Learned estimates of DFT results for materials that may not exist:

According to ML-r2SCAN+rVV10, GaHgSe3 [P-31m] has a mean electron effective mass of 0.219 m_e. At the ML-r2SCAN with HSE06's shift level, a-As<sub>15</sub>Sb<sub>11</sub>Te<sub>24</sub>Se<sub>50</sub> (remark: a learned potential made the glass; this method failed a lab check) shows an estimated Tauc gap of 1.00 eV. According to ML-r2SCAN+rVV10, monoclinic Pt<sub>6</sub>Si<sub>5</sub>(001) grown on tetragonal Ga<sub>2</sub>AsP(100) [zincblende (110)] (remark: this method failed a lab check) has a work of separation of 1.86 J/m². According to ML-HSE06 on a learned potential's paths, O migration by the vacancy mechanism in Mg16Nb31VO96 [P1] (charge: -2, path: the easiest) has a migration barrier of 1.01 eV. At the ML-r²SCAN level, a (010) slab of monoclinic HoTaO<sub>4</sub> [P2/c, #13] (remark: 4f levels left out) shows an ionization energy of 7.99 eV. According to an ML model of a dielectric-dependent hybrid with spin–orbit coupling, LaAl<sub>x</sub>Sc<sub>1−x</sub>O<sub>3</sub> (x = 0.25)/Ba<sub>0.5</sub>Sr<sub>0.5</sub>Zr<sub>0.5</sub>Ge<sub>0.5</sub>O<sub>3</sub> (substrate: K<sub>0.5</sub>Ag<sub>0.5</sub>Ta<sub>0.5</sub>Nb<sub>0.5</sub>O<sub>3</sub>(001)) (remark: this method failed a lab check) has an electron barrier from the first layer into the second of -0.22 eV. At the ML-r2SCAN+rVV10 level, R-3m NaErS2(10-14) on I-4 Cu2ZnSnS4(100), fit 2 (remark: this method failed a lab check) shows a work of separation of 0.36 J/m². At the ML-HSE06 level, an oxygen antisite on the germanium site in orthorhombic GeO [Pbcm, #57] (remark: further charges may be stable) shows a transition level above valence band (0/-1) of 0.93 eV. According to ML-r²SCAN, rhombohedral RbBe<sub>2</sub>(BO<sub>3</sub>)Br<sub>2</sub> [R-3c, #167] (at 300 K) has an isotopically pure lattice thermal conductivity of 2.01 W/(m K). At the ML-r2SCAN+rVV10 level, a-Zn<sub>0.91</sub>Y<sub>0.09</sub>O<sub>0.578</sub>N<sub>0.311</sub> (remark: a learned potential made the glass) shows a Young's modulus of 95 GPa. At the ML-r²SCAN level, the interface between NiMo and a-HfO<sub>2</sub> (remark: a learned potential made the glass) shows a unrelaxed work of separation of 2.37 J/m². At the ML-HSE06 with spin–orbit coupling level, Al<sub>x</sub>Ga<sub>1−x</sub>As (x = 0.0625)/Al<sub>0.375</sub>Ga<sub>0.625</sub>As<sub>0.75</sub>P<sub>0.25</sub> (substrate: GaAs(001)) (remark: this method failed a lab check) shows a hole barrier from the first layer into the second of 0.26 eV. At the ML-HSE06 with spin–orbit coupling level, Al<sub>0.375</sub>Ga<sub>0.625</sub>P<sub>0.4375</sub>Sb<sub>0.5625</sub>/In<sub>x</sub>Al<sub>1−x</sub>As (x = 0.5625) (substrate: GaAs(001)) (remark: this method failed a lab check) shows an electron barrier from the first layer into the second of -0.21 eV. According to ML-r2SCAN+rVV10, Si-terminated CoSi(111) (FeSi type) with an Au(111) overlayer (remark: this method failed a lab check) has a work of separation of 2.52 J/m². According to ML-r2SCAN+rVV10, a-(GeO<sub>2</sub>)<sub>0.701</sub>(Ta<sub>2</sub>O<sub>5</sub>)<sub>0.214</sub>(La<sub>2</sub>O<sub>3</sub>)<sub>0.084</sub> (remark: a learned potential made the glass) has a formation energy of -2.45 eV/atom. According to ML-r2SCAN+rVV10 with HSE06 band edges, Pd(111) on Ca-ended CaTiO3(010) (orthorhombic perovskite structure) has an electron barrier of 1.73 eV.